Estimates, from a fitted model

Columns: ML-estimated lattice thermal conductivity [W/(m K)]; ML-estimated Debye temperature [K]; ML-estimated formation energy [eV/atom]; ML-estimated compression modulus [GPa]
Zr0.98Hf0.02Se2, 4.07, 218, -1.51, 36
Ba5In2Sb6, 0.72, 177, -0.96, 33
MgRe3AgP5, 4.79, 353, -0.36, 150
CoB6IrPd23, 2.18, 292, -0.23, 210
RuGe0.1Pb2Te0.9 (Im-3), 0.83, 171, -0.17, 68
Ta0.8019CoSbMo0.0081, 2.93, 328, -0.31, 150
TiSb2La, 3.01, 245, -0.99, 71
InFeS2, 3.28, 250, -0.60, 49
RuGe0.08Sb2Te0.92, 1.41, 234, -0.29, 78
TaCdCo, 6.6, 297, -0.05, 160
Tl2HgSnS4, 0.474, 144, -0.39, 26
Ca2MgSb2, 1.65, 263, -0.98, 38
Nd0.85Rh0.2Fe3.8Sb12, 1.17, 296, -0.21, 90
Ag2PdSe2, 0.477, 158, -0.21, 68
GeSb3, 2.05, 211, -0.01, 42
MgSb2Te4 (R-3m), 0.84, 185, -0.37, 35